Estimated by a model fitted to DFT

According to ML-predicted r2SCAN+rVV10, lanthanum monoselenide (100)/AuSn$_{4}$(010) has a work per unit area to separate the interface into two free surfaces of 1.43 J/m2.
According to ML-predicted r2SCAN+rVV10, Cmcm LaRh(010) on I4/mmm Ca4As2O(001) (remark: this method failed a lab check: work of separation) has a work per unit area to separate the interface into two free surfaces of 0.93 J/m2.
According to ML-predicted r2SCAN+rVV10, V$_{8}$N(110)/Si$_{3}$Ge(110) [diamond structure (100)] (remark: this method failed a lab check: work of separation) has a work per unit area to separate the interface into two free surfaces of 3.85 J/m2.
According to ML-predicted r2SCAN+rVV10, ThNi$_{2}$(10$\bar{1}$1)/discandium carbide (01$\bar{1}$1) has a work per unit area to separate the interface into two free surfaces of 2.36 J/m2.
According to ML-predicted r2SCAN+rVV10, Fm-3m Pt(110) on P42/mnm SnO2(110) (remark: this method failed a lab check: work of separation) has a work per unit area to separate the interface into two free surfaces of 1.66 J/m2.
According to ML-predicted r2SCAN+rVV10, B-terminated dimolybdenum boride (001) (CuAl2 type) covered by bismuth(0001) (remark: this method has passed no lab check, and failed one on pairs that react) has a reversible work per unit area to separate the interface into two free surfaces of 1.12 J/m2.
At the ML-predicted r2SCAN+rVV10 level, nickel(110)/SnSb$_{2}$Te$_{4}$(0001) (remark: this method failed a lab check: work of separation) shows a work per unit area to separate the interface into two free surfaces of 2.19 J/m2.
According to ML-predicted r2SCAN+rVV10, titanium hydride (101)/dihafnium silicide (101) has a work per unit area to separate the interface into two free surfaces of 2.38 J/m2.
According to ML-predicted r2SCAN+rVV10, titanium monoselenide (10$\bar{1}$0)/FeNi$_{3}$(110) has a work per unit area to separate the interface into two free surfaces of 2.86 J/m2.
At the ML-predicted r2SCAN+rVV10 level, Ti$_{2}$AlC(0001)/tricalcium tungstate (10$\bar{1}$) (remark: this method failed a lab check: work of separation) shows a work per unit area to separate the interface into two free surfaces of 3.04 J/m2.
At the ML-predicted r2SCAN+rVV10 level, titanium disilicide (001) (Fddd)/ZrRu(110) shows a work per unit area to separate the interface into two free surfaces of 3.85 J/m2.
At the ML-predicted r2SCAN+rVV10 level, strontium stannate (001)/orthorhombic perovskite barium titanate (010) shows a work per unit area to separate the interface into two free surfaces of 2.89 J/m2.